Surrogate-model predictions

Crystal  Space group  System  Functional  Remark  Result
sapphire (aluminium oxide)  -  indium-for-aluminum substitution complexed with a silver-for-aluminum substitution (In_{Al}–Ag_{Al})  surrogate HSE06  -  E_b for (Ag_{Al}-In_{Al}) (q = +2) from Ag_{Al} (q = +1) + In_{Al} (q = +1) (energy cost of separating the pair) 0.06 eV
β-gallia  -  vanadium interstitial defect complexed with an yttrium-for-gallium substitution  ML-predicted HSE06  -  E_b for (Y_{Ga}-vanadium_{i}) (q = +3) from Y_{Ga} (q = 0) + vanadium_{i} (q = +3) (energy cost of separating the pair) 0.03 eV
bixbyite yttrium(III) oxide  #206  interstitial selenium diffusion, -2 charge state  ML-r²SCAN  -  migration barrier 1.6 eV
baddeleyite-type hafnium dioxide  -  sodium interstitial defect complexed with a tantalum-for-hafnium substitution (Na_{i}–Ta_{Hf})  ML-HSE06  shallow levels aren't counted  E(0/-) - E_VBM 5.62 eV
gallium monoarsenide  -  magnesium-for-gallium substitution complexed with a chlorine-for-arsenic substitution (Mg_{Ga}–Cl_{As})  ML-HSE06  -  E_b for (Cl_{As}-Mg_{Ga}) (q = -1) from Cl_{As} (q = 0) + Mg_{Ga} (q = -1) (energy cost of separating the pair) 0.76 eV
rutile tin(IV) oxide  -  silicon-for-tin substitution complexed with a magnesium-for-tin substitution (Si_{Sn}–Mg_{Sn})  estimated HSE06  -  E_b for (Mg_{Sn}-Si_{Sn}) (q = 0) from Mg_{Sn} (q = 0) + Si_{Sn} (q = 0) (energy cost of separating the pair) 0.93 eV
monoclinic hafnium zirconate  #7  hydrogen interstitial defect complexed with a gallium-for-hafnium substitution (H_{i}–Ga_{Hf}), ordered mixed crystal  estimated HSE06  shallow levels aren't counted  E(0/2-) - E_VBM 4.23 eV
α-quartz silicon(IV) oxide  -  sulfur-for-oxygen substitution complexed with a phosphorus-for-silicon substitution (S_{O}–P_{Si})  ML-estimated HSE06  -  E_b for neutral pair from neutral constituents (energy cost of separating the pair) 0.74 eV
monoclinic indium gallium zinc oxide  #10  aluminum-for-zinc substitution complexed with an aluminum-for-indium substitution (Al_{Zn}–Al_{In}), ordered mixed crystal  estimated HSE06  -  E_b for (Al_{In}-Al_{Zn}) (q = +1) from Al_{In} (q = 0) + Al_{Zn} (q = +1) (energy cost of separating the pair) -0.01 eV
magnesium monoxide  -  interstitial chlorine diffusion, +1 charge state  ML-predicted r²SCAN  -  migration barrier 1.38 eV
diamond cubic Si  Fd-3m  Ge on Si's site next to interstitial Cl  estimated HSE06  -  E_b for (Ge_{Si}-Cl_{i}) (q = +1) from Ge_{Si} (q = 0) + Cl_{i} (q = +1) (energy cost of separating the pair) -0.05 eV
Y3Al5O12  Ia-3d  B migration by the interstitial mechanism, garnet, charge +1  ML-r²SCAN  -  migration barrier 1.25 eV
zinc-blende InP  F-43m  Mo on In's site next to interstitial Cu  ML-predicted HSE06  -  E_b for (Mo_{In}-Cu_{i}) (q = +3) from Mo_{In} (q = +2) + Cu_{i} (q = +1) (energy cost of separating the pair) -0.47 eV
aluminium nitride  -  tungsten-for-aluminum substitution complexed with an arsenic-for-nitrogen substitution (W_{Al}–As_{N})  estimated HSE06  -  E_b for (As_{N}-W_{Al}) (q = +3) from As_{N} (q = 0) + W_{Al} (q = +3) (energy cost of separating the pair) 0.8 eV
cubic boron nitride  #216  chromium interstitial defect complexed with a niobium-for-boron substitution (Cr_{i}–Nb_{B})  estimated HSE06  shallow levels aren't counted  E(+/0) - E_VBM 3.7 eV
4H-SiC  P63mc  Be on Si's site next to interstitial Ni  ML-estimated HSE06  -  E_b for E_F at the CBM (energy cost of separating the pair) 0.82 eV